Machine-learning estimates, not calculations

Crystal & Method & Work of separation W$_{sep}$ [J m⁻²] \\
\hline
Fm$\bar{3}$m lead(111) on top of P6/mmm yttrium disilicide (11$\bar{2}$0) & ML-r2SCAN+rVV10 & 1 \\